Within ML-r2SCAN+rVV10, Mg4Ta2O9(0001) with a Cr2AlC(10-10) overlayer, fit 2 (remark: this method failed a lab check) is found to have a work of interfacial separation of 0.79 J m⁻².
Within ML-r2SCAN+rVV10, Sr3GeO(010) with a Li(110) overlayer (remark: this method failed a lab check) is found to have a work of interfacial separation of 1.00 J m⁻².